PdSn on InGaAs2(001) was studied in ML-r²SCAN with HSE06 band edges (remark: this method failed a lab check), where its electron barrier equals 0.01 eV. Within ML-r2SCAN, Ta6Mn5Nb4O35F5 (R-3m) (at a temperature of 300 K) is found to have an isotopically pure lattice thermal conductivity of 3.8 W/(m K). Within an ML model of a dielectric-dependent hybrid with spin–orbit coupling, the LaScO3–NaSb0.5Ta0.5O3 heterointerface grown on LaIn0.5Lu0.5O3(001) (remark: this method failed a lab check) is found to have an electron barrier from the first layer into the second of -2.02 eV. Within ML-r2SCAN, the (10-1) surface of TmP5 (P21/m) (remark: 4f levels left out) is found to have an ionization energy of 5.07 eV. Within ML-r²SCAN+rVV10, Cs3RbAc2Sb2Te8 (P63/m) is found to have a mean lattice thermal conductivity with one isotope of each element at 300 K by the Boltzmann equation in r2SCAN of 0.42 W/(m K). The (211) surface of B2Ti5N3 (P23) was studied in ML-r2SCAN, where its surface energy equals 2.41 J/m2. Within ML-HSE06, on the structure from r²SCANh, BaZr5O11 (P21/c) is found to have an electronic permittivity in HSE06 of 4.03. Within ML-HSE06, the (001) surface of Ni2Si(As2O7)2 (C2/c) (from the bulk band edges) is found to have an ionization energy of 9.09 eV.